Predictions of a model fitted to DFT for real and hypothetical materials (not first-principles results):

Al11Co4Mg (space group P2/m, monoclinic)
functional: ML-r2SCAN
interband ε2 (1.5 eV): 20.7

Au4Pd5Nb (space group R3m, rhombohedral)
functional: ML-r2SCAN
interband ε2 (1.5 eV): 32.5

RhMgLa (space group P4/nmm, tetragonal)
functional: ML-r2SCAN
interband ε2 (1.5 eV): 24.2

ZrTa3B6 (space group Amm2)
functional: ML-r2SCAN
interband ε2 (1.5 eV): 25.5

Ca4RhPd (space group C2/c)
functional: ML-r2SCAN
interband ε2 (1.5 eV): 16.3

FeGa8Zn6 (space group P-31m, trigonal)
functional: ML-r2SCAN
interband ε2 (1.5 eV): 43.8

Ni3CuAl3Nb (space group Pm, monoclinic)
functional: ML-r2SCAN
interband ε2 (1.5 eV): 23.7

Al2Ga9Sr3 (space group Immm, orthorhombic)
functional: ML-r2SCAN
interband ε2 (1.5 eV): 28.2

BeV2W (space group Fm-3m, cubic)
functional: ML-r2SCAN
interband ε2 (1.5 eV): 32.4

TaFe2P (space group P4mm)
functional: ML-r2SCAN
interband ε2 (1.5 eV): 31.5

RhIrSc4Mg2C2 (space group Pm, monoclinic)
functional: ML-r2SCAN
interband ε2 (1.5 eV): 18.6

Li4In2GaMo2P4Pd11 (space group Pmmm, orthorhombic)
functional: ML-r2SCAN
interband ε2 (1.5 eV): 25.1